Machine-learning estimates, not calculations

C2/m Ga2O3(100) on a Pnma MoO3(100) substrate
functional: estimated r2SCAN+rVV10
work per unit area to separate the interface into two free surfaces: 0.19 J m-2